{"compound": "Fe(110)/BaF2(111) stack", "method": "ML-r2SCAN+rVV10 with HSE06 band edges", "electron Schottky barrier [eV]": 2.9}
{"compound": "Rh(001) on HfGeO4(001) (scheelite structure)", "method": "ML-r2SCAN+rVV10 with HSE06 band edges", "electron Schottky barrier [eV]": 2.4}
{"compound": "Ru(0001)/ZrO2-terminated BaZrO3(001) stack", "method": "ML-r2SCAN+rVV10 with HSE06 band edges", "electron Schottky barrier [eV]": 1.8}
{"compound": "RuAl(110)/corundum-type Ga2O3(0001) stack", "method": "ML-r2SCAN+rVV10 with HSE06 band edges", "electron Schottky barrier [eV]": 1.3}
{"compound": "CuAu(101)/Sr-terminated SrHfO3(010) stack", "method": "ML-r2SCAN+rVV10 with HSE06 band edges", "electron Schottky barrier [eV]": 3.0}
{"compound": "Ba(110) on Ga2O3(100) (β-gallia structure)", "method": "ML-r2SCAN+rVV10 with HSE06 band edges", "electron Schottky barrier [eV]": -0.3}
{"compound": "Ag(001)/CaCO3(10−14) stack", "method": "ML-r2SCAN+rVV10 with HSE06 band edges", "electron Schottky barrier [eV]": 3.5}
{"compound": "Pt(001)/HfGeO4(001) stack", "method": "ML-r2SCAN+rVV10 with HSE06 band edges", "electron Schottky barrier [eV]": 2.5}
{"compound": "CoAl(110)/HfSiO4(101) stack", "method": "ML-r2SCAN+rVV10 with HSE06 band edges", "electron Schottky barrier [eV]": 3.5}
{"compound": "Pb(001)/ZnWO4(010) stack", "method": "ML-r2SCAN+rVV10 with HSE06 band edges", "electron Schottky barrier [eV]": 0.5}
{"compound": "Ni(001)/PbWO4(101) stack", "method": "ML-r2SCAN+rVV10 with HSE06 band edges", "electron Schottky barrier [eV]": 1.9}
{"compound": "La(001)/SrO(110) stack", "method": "ML-r2SCAN+rVV10 with HSE06 band edges", "electron Schottky barrier [eV]": 0.5}
{"compound": "W(110)/BaSO4(100) stack", "method": "ML-r2SCAN+rVV10 with HSE06 band edges", "electron Schottky barrier [eV]": 3.1}
{"compound": "Pt(001) on LaPO4(010) (monazite structure)", "method": "ML-r2SCAN+rVV10 with HSE06 band edges", "electron Schottky barrier [eV]": 4.5}
{"compound": "Re(0001)/InTaO4(−111) stack", "method": "ML-r2SCAN+rVV10 with HSE06 band edges", "electron Schottky barrier [eV]": 1.9}
{"compound": "Cu(001) on CaTiO3(001) (orthorhombic perovskite structure)", "method": "ML-r2SCAN+rVV10 with HSE06 band edges", "electron Schottky barrier [eV]": 0.2}
{"compound": "Pb(111)/CaCO3(10−14) stack", "method": "ML-r2SCAN+rVV10 with HSE06 band edges", "electron Schottky barrier [eV]": 3.5}
{"compound": "Pt3Sn(111)/AlF3(10−10) stack", "method": "ML-r2SCAN+rVV10 with HSE06 band edges", "electron Schottky barrier [eV]": 2.7}
{"compound": "Co(0001)/SrHfO3(001) stack", "method": "ML-r2SCAN+rVV10 with HSE06 band edges", "electron Schottky barrier [eV]": 2.0}
{"compound": "Ta(110)/CaO(110) stack", "method": "ML-r2SCAN+rVV10 with HSE06 band edges", "electron Schottky barrier [eV]": 1.2}
{"compound": "Sb(0001)/Ca-terminated CaTiO3(010) stack", "method": "ML-r2SCAN+rVV10 with HSE06 band edges", "electron Schottky barrier [eV]": 2.4}
{"compound": "Fe(110) on Ga2O3(01−12) (corundum structure)", "method": "ML-r2SCAN+rVV10 with HSE06 band edges", "electron Schottky barrier [eV]": 1.1}
{"compound": "Ga(010)/polar orthorhombic hafnia-type HfO2(100) stack", "method": "ML-r2SCAN+rVV10 with HSE06 band edges", "electron Schottky barrier [eV]": 1.8}